{"formula": "strontium indium nitride Sr3In2N4", "sg": "Pm-3m", "xc": "ML-r2SCAN meta-GGA", "effective mass of a hole (m*h) [mₑ]": 0.87}
{"formula": "triclinic Gd2Si2O7", "case": "(01-1) face", "xc": "ML-r2SCAN meta-GGA", "surface energy per unit area [J/m^2]": 0.93}
{"formula": "BaAsSe2S", "sg": "P21/c", "xc": "ML-vdW-DF-cx", "predicted band gap [eV]": 1.32}
{"formula": "Ni-Pd-Sn compound Ni2PdSn", "sg": "Fm-3m", "xc": "ML-r2SCAN meta-GGA", "predicted band gap [eV]": 0.00}
{"formula": "Hf-Mn-Tc compound HfMnTc", "sg": "Imma", "case": "(001) face", "xc": "ML-r2SCAN meta-GGA", "surface energy per unit area [J/m^2]": 2.52}
{"formula": "Al(110)/1L α-In2Se3 (octahedral In down) contact", "xc": "ML-r2SCAN+rVV10 with HSE06 band edges", "remark": "this method failed a lab check", "n-SBH [eV]": -0.34}
{"formula": "cubic SiGe(110) deposited on hexagonal LaSeF(10-12)", "xc": "ML-r2SCAN+rVV10", "remark": "this method failed a lab check", "work of separation [J/m^2]": 1.07}
{"formula": "In0.0625Ga0.9375As/Al0.25Ga0.75Sb interface, strained to InAs (001)", "xc": "ML-HSE06 with spin–orbit coupling", "remark": "this method failed a lab check", "conduction band lineup (Al0.25Ga0.75Sb measured from In0.0625Ga0.9375As) [eV]": 0.98}
{"formula": "S in hcp Co at 750 K", "xc": "ML-r2SCAN meta-GGA", "GB segregation free energy [eV]": -0.93}
{"formula": "Ti2N/GaP(001) interface", "xc": "ML-r2SCAN meta-GGA", "γ_int [J/m^2]": 0.75}
{"formula": "magnesium tin nitride MgSn2N3", "sg": "Pnma", "case": "(100) face", "xc": "ML-r2SCAN meta-GGA", "electron work function [eV]": 4.39}
{"formula": "strontium cadmium fluoride SrCdF4", "sg": "Cmc21", "case": "S_F", "xc": "ML-r2SCAN with HSE06 band edges", "remark": "further charges may be stable", "(1-/0) CTL above the VBM [eV]": 3.21}